Machine-learning estimates, not calculations

surrogate DFT-HSE06 run on wurtzite GaN (P63mc), In on Ga's site next to interstitial Ni (remark: shallow levels aren't counted) finished: trap depth E_c − E_t (2+/+) = 2.39 eV